Estimates, from a fitted model

# ML-estimated volume per atom [Å³]
RbTbGeS4 26.2
Ba2Bi2Cd (space group #72) 38.4
CrN2NaO5 12.06
Bi2Cs4Mn3Se4Te4 35.2
AgCs4Se9Sn3 35.3
NaO12Sn4V3 12.36
Sc7Te2Zn2 (space group #44) 22.2
Ge3Te5 31.6
O8SnSr6 16.49
Ca5I6S2 34.7
Ag7Ni2Se2TaTe2 19.68
AgCl3OTe3 26.5
Tl2LuS3 25.4
Sr2Li2ScAs3O12 13.05
CaF6Ru 14.92
NbRh2 14.88
Ba2Cu2NbO8Pr 13.50
Au0.4Pd0.6 15.57
CsGePrSe4 31.6
Mn3Sb2H26C6Se6N8 12.62
IrV2 (space group #164) 13.77
MgSiY 21.7
CuGeMg 16.48
K4V2Se11 (space group Pca21) 28.4
AgAs4O12Sc 13.89
Li6Nb8O35P5 11.98
C5Cs2N6NiSe 20.5
B3Ba6BiTe12 35.1
NNa3O3Se 14.41
Dy2MgGe0.6Sn1.4 24.7
C4CdCl4GaLi8 16.28
CoGeTe4Tl2 29.0